monoclinic NaMg3SbO6 (C2) / ML-r2SCAN+U / bulk elastic modulus: 119 GPa
hexagonal K2NaYSb2Te6 (P63/m) / ML-r2SCAN / bulk elastic modulus: 22 GPa